Rough figures, taken from calculations and perturbed at random.

System: interstitial B diffusion in zirconium(IV) oxide (ZrO2) (No. 137, tetragonal, q=+3) (remark: With this defect the whole of the smaller supercell can distort from the tetragonal structure, and fall in r2SCAN by 0.2 eV); functional: approximate HSE06; (0 0 1) in-plane migration barrier: about 1.28 eV.
Density functional theory with approximate r2SCAN puts the E_seg (relative to bulk AlN) for the In-for-Al or In-for-Ga substitution at the heterointerface of AlN on (0001)-oriented GaN (2.85·10¹⁴ at./cm²) at 0.00 eV.
For the Ta2Si/Si (111) interface, with Mo segregation (remark: this method failed its lab check), the p-SBH expected from approximate r²SCAN with HSE06 band edges is about 0.91 eV.
Approximate r2SCAN predicts the W_sep (unrelaxed) for crystalline Ti3ZrC4 on amorphous HfO2 (remark: a learned potential made the glass) to be about 1.97 J/m².
According to approximate r²SCAN+rVV10 with HSE06 band edges, the barrier height for holes going from MoO3 to CdS for a MoO3 (100) [Pnma]/CdS (100) [F-43m] heterostructure equals -1.93 eV.
In the approximate r²SCAN+rVV10 with HSE06 band edges description of the GaSe/PtSeTe vdW heterojunction (remark: this method failed a lab check: barrier for holes), the barrier height for holes going from PtSeTe to GaSe is about 0.94 eV.
In this work, the migration barrier along [0 0 1] for interstitial H diffusion in ordered Hf0.5Zr0.5O2 (No. 7, ordered ferroelectric, q=-1) at the approximate HSE06 level is about 1.13 eV.
Applied to gold containing dissolved tin at 500 kelvin, approximate r2SCAN gives the lowest site segregation energy ΔE_seg as about -0.34 eV.
Based on approximate HSE06, the binding energy Eb for neutral pair from neutral constituents (> 0 is attractive) for the complex formed by Al incorporated on the B sublattice and Be incorporated on the B sublattice (Al(B)–Be(B)) in h-boron nitride is estimated at 0.67 eV.
For the E_seg (relative to bulk Si0.75Ge0.25) of the Si/Si0.75Ge0.25(001) heterostructure with Sn replacing an interfacial Ge or Si atom (1.66·10¹⁴ at./cm²) (remark: the alloy is an ordered stand-in), approximate HSE06 yields about -0.01 eV.
What does approximate r²SCAN+rVV10 with HSE06 band edges give for the barrier height for holes going from In2Se3-oct to WSe2 of the WSe2/In2Se3-oct vdW heterojunction (remark: unreliable, as it has next to no gap; this method failed a lab check: barrier for holes)? -1.5 eV.
Property: highest transition-state energy among solute hops; system: diffusion of the Ta(W)-V(W) complex in wolfram (W); approximate r2SCAN value: 1.66 eV.
Note that the approximate r²SCAN+rVV10 work of separation W_sep for W (110) on TiSi2 (111) (C49 structure) (remark: this method failed its lab check) is about 4.56 J/m².
Density functional theory with approximate r²SCAN (VASP, relaxed, k points: 3) puts the ΔE_seg (bulk reference) for the Al-for-Si substitution in layer 1 of a-Ti0.50Si0.50/Si interface sample 10 (site 2, NN: 2 Ti + 2 Si) at -1.37 eV.
The entry for diffusion of the Ti(Ga)-V(Ga) complex in gallium monoarsenide (GaAs) (q=-2) records the approximate r2SCAN highest transition-state energy among solute hops as 0.56 eV.
The approximate r2SCAN result for the binding energy Eb for Ge(C)^{0} + Mg(C)^{+} → (Ge(C)–Mg(C))^{+} (> 0 is attractive) of the complex formed by a substitutional Ge dopant and a substitutional Mg dopant (Ge(C)–Mg(C)) in diamond (carbon) is about 1.73 eV.
